Predictions of a model fitted to DFT for materials that may not exist

Zr3O7 [Immm] | ML-DFT-HSE06 | predicted band gap 3.73 eV
Li2CuScF7 [Pc] | ML-DFT-HSE06 | predicted band gap 4.86 eV
Ru2V3Se3O7 [Pmmn] | ML-DFT-HSE06 | predicted band gap 0.00 eV
SnZr2 [I4/mmm] | ML-DFT-HSE06 | predicted band gap 0.00 eV
Zr4TeO11 [P-1] | ML-DFT-HSE06 | predicted band gap 4.59 eV
Cr2V2O2(HO4)(PO4) [C2] | ML-DFT-HSE06 | predicted band gap 2.91 eV
BeHgSe2 [R3m] | ML-DFT-HSE06 | predicted band gap 1.27 eV
Ge3Zr5O16 [C222] | ML-DFT-HSE06 | predicted band gap 5.58 eV
Ta2Hf2MgC2 [P-3m1] | ML-DFT-HSE06 | predicted band gap 0.00 eV
ReC4O4Cl [P21/c] | ML-DFT-HSE06 | predicted band gap 3.87 eV
Th3PbO8 [I-43m] | ML-DFT-HSE06 | predicted band gap 2.96 eV
BaZrAs [P4/nmm] | ML-DFT-HSE06 | predicted band gap 0.00 eV
ScLa2CsTe2Se3 [P-3m1] | ML-DFT-HSE06 | predicted band gap 2.11 eV
LiCs8YCu6F24 [Pm-3] | ML-DFT-HSE06 | predicted band gap 4.77 eV
PbInO4 [P21/c] | ML-DFT-HSE06 | predicted band gap 1.14 eV
C24H20N4 [I-42m] | ML-DFT-HSE06 | predicted band gap 4.11 eV
V4GaSe8 [F-43m] | ML-DFT-HSE06 | predicted band gap 0.74 eV
TlCs2Sb3F12 [R-3m] | ML-DFT-HSE06 | predicted band gap 5.11 eV
La31Sm2BiSb2 [Ima2] | ML-DFT-HSE06 (remark: 4f levels left out) | predicted band gap 0.00 eV
CdMgCaSe3 [Cmcm] | ML-DFT-HSE06 | predicted band gap 2.61 eV
RbCeHgSe3 [Cmcm] | ML-DFT-HSE06 | predicted band gap 2.10 eV
HgCaCs2F6 [Fm-3m] | ML-DFT-HSE06 | predicted band gap 5.43 eV
Sr2CuAu [P21/m] | ML-DFT-HSE06 | predicted band gap 0.00 eV
Na2MnTe2 [P-3m1] | ML-DFT-HSE06 | predicted band gap 2.60 eV
C12H9Cl4NO [P-1] | ML-DFT-HSE06 | predicted band gap 4.10 eV
Cu2CsH3Se2O10 [C2/m] | ML-DFT-HSE06 | predicted band gap 4.12 eV
Rh5O7F9 [P1] | ML-DFT-HSE06 | predicted band gap 0.71 eV
Fr4Rb2CdF8 [R-3] | ML-DFT-HSE06 | predicted band gap 6.08 eV
CsTe2O6F [P21] | ML-DFT-HSE06 | predicted band gap 3.10 eV
Zn3Si2O7 [P21] | ML-GW (G0W0 from r2SCAN) | predicted band gap 6.18 eV
BiCa2F [P4/nmm] | ML-DFT-HSE06 | predicted band gap 1.28 eV
Zn7GeN6 [Ibam] | ML-DD-r2SCANH | predicted band gap 1.40 eV